Machine-learning estimates, not calculations

Crystal; Method; Remark; Work of separation [J/m²]
Cmc21 Cs2Se3(110) on R-3m KNdS2(0001); estimated r²SCAN+rVV10; -; 0.4
hexagonal Sc5Ge3 (10-11)/hexagonal Hf5Ge3 (10-11) interface; estimated r²SCAN+rVV10; -; 3.2
orthorhombic RbO (011)/orthorhombic AlGaN2 (100) [wurtzite (11-20)] interface; estimated r²SCAN+rVV10; -; 0.5
B2 NdZn (100)/cubic FeNi3 (100) interface; estimated r²SCAN+rVV10; -; 4.2
orthorhombic Ni2Si (100)/hexagonal MgTe (10-10) interface; estimated r²SCAN+rVV10; this method failed a lab check: work of separation; 1.2
orthorhombic perovskite SrNbO3 (010)/orthorhombic RuP2 (101) interface; estimated r²SCAN+rVV10; this method failed a lab check: work of separation; 2.2
interface between Mg (0001) and TiAl-terminated Ti3AlN (111) (antiperovskite type); estimated r²SCAN+rVV10; this method has passed no lab check, and failed one on pairs that react; 2.2
Pnma NiSi(001) on F-43m AlAs(110); estimated r²SCAN+rVV10; this method failed a lab check: work of separation; 1.6
face-centered cubic Pb (100)/rhombohedral AlF3 (01-12) interface; estimated r²SCAN+rVV10; this method failed a lab check: work of separation; 0.2
hexagonal ZnO (10-10)/rhombohedral ZnPdF6 (01-12) interface; estimated r²SCAN+rVV10; -; 0.8
cubic Nb3Sn (110)/cubic KCl (100) interface; estimated r²SCAN+rVV10; this method failed a lab check: work of separation; 0.8
hexagonal Mg (0001)/cubic YIr2 (110) interface; estimated r²SCAN+rVV10; -; 3.1
Fm-3m LiBr(100) on Cmcm NaAlF4(010); estimated r²SCAN+rVV10; -; 0.3
trigonal NiTe2 (0001)/body-centered cubic Na (111) interface; estimated r²SCAN+rVV10; -; 1
cementite-type Cr3C (011)/rhombohedral RbDyO2 (10-14) interface; estimated r²SCAN+rVV10; this method failed a lab check: work of separation; 1.9
trigonal HfTe2 (0001)/scheelite HfGeO4 (001) interface; estimated r²SCAN+rVV10; this method failed a lab check: work of separation; 0.3
P63/mmc Zr(0001) on P63/mcm Y5Si3(0001); estimated r²SCAN+rVV10; -; 2.9
Fd-3m HfMo2(110) on P63/mmc Cr2AlC(0001); estimated r²SCAN+rVV10; -; 5
cubic GaAs (111)B/rhombohedral CdCl2 (0001) interface; estimated r²SCAN+rVV10; -; 0.2
inverse perovskite Ti3InN (100)/cubic InP (100) interface; estimated r²SCAN+rVV10; this method failed a lab check: work of separation; 3.4
monoclinic Cu2SnS3 (010)/orthorhombic Sc2S3 (001) interface; estimated r²SCAN+rVV10; -; 1.3
orthorhombic PtGe (001)/TiO2 (112) (I41/amd) interface; estimated r²SCAN+rVV10; this method failed a lab check: work of separation; 0.6
Imma Ca3GeO(110) on Fm-3m K2PdCl6(111); estimated r²SCAN+rVV10; -; 2.2
Pm-3n Mo3Si(110) on Pm-3m MgAu(110); estimated r²SCAN+rVV10; -; 2.8
P-6m2 NbN(10-11) on P-3m1 SnSe2(0001); estimated r²SCAN+rVV10; this method failed a lab check: work of separation; 2.8
face-centered cubic Pd (110)/tetragonal BaSe3 (100) interface; estimated r²SCAN+rVV10; this method failed a lab check: work of separation; 2.3
interface between Al (001) and Pd2Si (10−11) (Fe2P type); estimated r²SCAN+rVV10; this method has passed no lab check, and failed one on pairs that react; 2.8
cubic SrTl (111)/body-centered cubic Na (100) interface; estimated r²SCAN+rVV10; -; 0.9
P63/mmc GaS(0001) on Pmn21 Cu2ZnSiS4(010); estimated r²SCAN+rVV10; -; 0.3
B1 NdSb (100)/orthorhombic Nb5B6 (010) interface; estimated r²SCAN+rVV10; -; 2.7
C49 ZrSi2 (010)/cubic PtP2 (100) interface; estimated r²SCAN+rVV10; this method failed a lab check: work of separation; 3.3
rhombohedral PdCoO2 (0001)/tetragonal Hf5Te4 (110) interface; estimated r²SCAN+rVV10; -; 3.3